Output of a DFT surrogate for real and hypothetical materials (not first-principles results).

Crystal & Theory & Remark & Interfacial work of separation [J/m2] \\
\hline
Mo(110) on top of HfSi2(101) (C49 type) & ML-r²SCAN+rVV10 & this method failed a lab check & 4.1 \\